Approximate values from a learned model for materials that may not exist (not first-principles results).

We ran ML-DFT-HSE06 on the (001) surface of C7H14Ag2P4S2 (space group P-1) (from the bulk band edges) and found that its valence band maximum below the vacuum level is 5.60 eV.
We ran ML-r²SCAN+U on the (1 0 0) CaF₇PbRu surface (space group P2/c, no. 13) (from the bulk band edges) and found that its valence band maximum below the vacuum level is 5.93 eV.
When the (1 1̄ 0) As₂Hf₄N₃O₃PZr₂ surface (space group P1, no. 1) (from the bulk band edges) is calculated with ML-DFT-HSE06, the valence band maximum below the vacuum level is 4.78 eV.
When the (1 5 0) CuGd₂NaS₄ surface (space group Cmcm, no. 63) (from the bulk band edges) is calculated with ML-DFT-r2SCAN, the valence band maximum below the vacuum level is 4.80 eV.
When the (0 1 0) O₆RhSbSn surface (space group Cmmm, no. 65) (from the bulk band edges) is calculated with ML-DFT-r2SCAN, the valence band maximum below the vacuum level is 6.93 eV.
When the (0001) surface of La(SO4)I (space group P3m1) (from the bulk band edges) is calculated with ML-DFT-r2SCAN, the valence band maximum below the vacuum level is 7.13 eV.
When the (110) surface of MoSn16Ge8Si7 (space group P-4) (from the bulk band edges) is calculated with ML-DFT-HSE06, the valence band maximum below the vacuum level is 4.71 eV.
We ran ML-DFT-HSE06 on the (101̄2) CuInO₂ surface (space group P6₃/mmc, no. 194) (from the bulk band edges) and found that its valence band maximum below the vacuum level is 5.61 eV.
We ran ML-DFT-HSE06 on the (001) surface of InSbO3 (space group Pnma) (from the bulk band edges) and found that its valence band maximum below the vacuum level is 5.91 eV.
We ran ML-DFT-HSE06 on the (0 1 0) MgO₄Ta₂ surface (space group C2/c, no. 15) (from the bulk band edges) and found that its valence band maximum below the vacuum level is 3.63 eV.
We ran ML-DFT-HSE06 on the (112̄0) NiO₃Pd surface (space group R3c, no. 161) (from the bulk band edges) and found that its valence band maximum below the vacuum level is 7.87 eV.
When the (11-20) surface of Li16Sb2OF8 (space group R-3) (from the bulk band edges) is calculated with ML-DFT-r2SCAN, the valence band maximum below the vacuum level is 3.14 eV.